Estimates, from a fitted model

# ML-estimated maximum zone-centre phonon frequency [meV]; ML-estimated bulk modulus K [GPa]; ML-estimated isotropic shear modulus [GPa]; ML-estimated enthalpy of formation from the elements [eV/at.]; ML-estimated thermal conductivity k [W m⁻¹ K⁻¹]
GdMgGe (P6/mmm, #191), 35 65 46 -0.72 7.3
AuSe2, 28 36.8 18 -0.05 2.5
Br4Fe3NdO12, 100 53 24 -1.0 2.5
CuIrTe$_4$, 24 54 26 -0.21 7.8
PFeBiPbO$_6$, 130 64 33 -1.8 1.3
Ni$_{0.92}$Au$_{0.08}$, 35 188 78 -0.02 100
Cs2GaMn3O8, 92 65 31 -2.0 1.9
PtSe$_2$Cl, 34 37.1 17 -0.39 3.1
Sn0.8Ni0.2O2, 97 203 90 -1.8 17
KCoS$_2$, 51 40.3 20 -0.8 4.1
KLa$_2$NbO$_6$, 94 82 43 -3.3 1.9
Tb2MnNiS6, 44 72 37 -1.5 1.4
As$_{3.19}$Br$_{2.81}$Hg$_4$In, 32 27.3 12 -0.35 0.53
CdBi, 14 34.9 13 0.01 10
LaZn$_2$TaN$_4$, 99 131 60 -1.0 3.7